# Machine-learning estimates for known or invented materials

When the (011) surface of TlYO3 (Ibca) is calculated with ML-r2SCAN meta-GGA, the meta-GGA (r2SCAN) adsorption energy for *H is -1.37 eV.
When melt-quenched amorphous B–C (60 at.% B and 40 at.% C, ρ = 2.144 g/cm³) is calculated with ML-r2SCAN+rVV10 (remark: a learned potential made the glass), the modulus of elasticity is 256 GPa.
We ran an ML model of a learned potential on melt-quenched amorphous silicon aluminum oxynitride (Al/(Si+Al) = 0.16, N/(N+O) = 0.37) and found that its mass density ρm is 2.65 g/cm³.
We ran ML-RPBE on the (011̄8) surface of SrIr (R3̄m) and found that its H adsorption energy (RPBE) is -0.49 eV.
We ran ML-r2SCAN meta-GGA on amorphous SiO2/HfO2 with an oxide layer of 50% Li and 50% Sc (remark: a learned potential made the glass; this method failed a lab check; the HfO2 is largely crystalline) and found that its threshold voltage shift ΔVth is -0.590 V.
We ran ML-r2SCAN meta-GGA on Co₂₁Ru₈Rh₃ (P1̄) and found that its estimated bandgap energy is 0.00 eV.
When MgS(100) contacted by hexagonal NbN(101̄0), lattice match 2 is calculated with ML-r2SCAN+rVV10 with HSE06 band edges (remark: this method failed a lab check), the Schottky barrier height for electrons is 3.16 eV.
When TaNb on amorphous ZrO2 is calculated with ML-r2SCAN meta-GGA (remark: a learned potential made the glass), the rigid work of separation is 3.54 J m⁻².
When the MgCl₂(0001)/cubic LaAlO₃(110) heterojunction is calculated with ML-r2SCAN+rVV10 with HSE06 band edges, the valence band offset of MgCl₂ with respect to LaAlO₃ is -1.77 eV.
When amorphous SiO2/HfO2 with an oxide layer of 75% La and 25% Sc is calculated with ML-r2SCAN meta-GGA (remark: a learned potential made the glass; this method failed a lab check; the HfO2 is largely crystalline), the threshold voltage shift ΔVth is -0.540 V.
When the (100) surface of RbReN₂ (Fd3̄m) is calculated with ML-RPBE, the C adsorption energy (RPBE) is 3.23 eV.
When Sb₇I₃ (P3̄) is calculated with ML-r2SCAN+rVV10, the E_form is -0.16 eV atom⁻¹.
When Ag(111) on SnO2(100) (rutile structure) is calculated with ML-r2SCAN+rVV10 with HSE06 band edges, the Schottky barrier height for electrons is -0.56 eV.
We ran ML-r2SCAN+rVV10 on La₃Bi₉Pd₁₀ (C2/m) and found that its E_form is -0.58 eV atom⁻¹.
We ran ML-r2SCAN meta-GGA on amorphous SiO₂/HfO₂ with a mixed-oxide dipole layer (75% U, 25% Sr) (remark: a learned potential made the glass; this method failed a lab check; the HfO2 is largely crystalline) and found that its threshold voltage shift ΔVth is -0.350 V.
When melt-quenched amorphous silicon titanium oxynitride (Ti/(Si+Ti) = 0.44, N/(N+O) = 0.35) is calculated with ML-r2SCAN meta-GGA (remark: a learned potential made the glass), the ΔEf is -2.22 eV atom⁻¹.
We ran ML-r2SCAN+rVV10 on SrCa₂Cl₆ (Pbcn) and found that its bulk modulus is 35.1 GPa.
We ran ML-r2SCAN+rVV10 on the (101) surface of ordered In₀.₅Al₀.₅Sb (I4̄2d) (from the bulk band edges) and found that its valence band maximum below the vacuum level is 4.70 eV.
When Pd5ZnSe (P4/mmm) is calculated with ML-r2SCAN meta-GGA, the resistivity ρ at 300 K is 27.7 μΩ cm.
We ran ML-r2SCAN+rVV10 on P₁₂H₉Cl₂N₃Pb (Cc) and found that its valence-band hole effective mass is 3.18 m0.
We ran ML-r2SCAN meta-GGA on amorphous Co37B38Fe25 (remark: a learned potential made the glass) and found that its material density is 7.45 g/cm³.
We ran ML-HSE06 hybrid DFT on melt-quenched amorphous Sb–S (25 at.% Sb and 75 at.% S) (remark: a learned potential made the glass) and found that its estimated bandgap energy with band tails omitted is 1.96 eV.
We ran ML-r2SCAN+rVV10 on melt-quenched amorphous Ta₀.₈₁Hf₀.₁₅La₀.₀₄O₂.₃₈ (remark: a learned potential made the glass) and found that its energy of formation is -3.15 eV atom⁻¹.
We ran ML-r2SCAN+rVV10 on the (100) surface of LaCaMg4 (F-43m) and found that its workfunction is 3.18 eV.
We ran ML-r2SCAN+rVV10 on TlLaS₄ (P4/nbm) and found that its estimated bandgap energy is 1.27 eV.
We ran ML-r2SCAN meta-GGA on La₂ZnO₄ (I4/mmm) and found that its average electron effective mass is 0.51 m0.
When RbSH·H2O (Cmc21) is calculated with ML-r2SCAN+rVV10, the average electron effective mass is 0.43 m0.
When melt-quenched amorphous Al₀.₄₉C₀.₁₁N₀.₃H₀.₁ (ρ = 2.401 g/cm³) is calculated with ML-r2SCAN+rVV10 (remark: a learned potential made the glass), the energy of formation is -1.07 eV atom⁻¹.
When the TaSi₂/F-terminated diamond(111) interface is calculated with ML-r2SCAN with HSE06 band edges (remark: this method failed a lab check), the Schottky barrier height for electrons is 0.85 eV.
When the (101̄7) surface of LaPdZr (R3̄m) is calculated with ML-r2SCAN meta-GGA, the surface energy is 1.10 J m⁻².
We ran ML-r2SCAN meta-GGA on VNb₃O₆ (P6₃22) and found that its bulk modulus is 188 GPa.
When amorphous Ge26Si19Te48S7 is calculated with ML-HSE06 hybrid DFT (remark: a learned potential made the glass), the estimated bandgap energy with band tails omitted is 1.55 eV.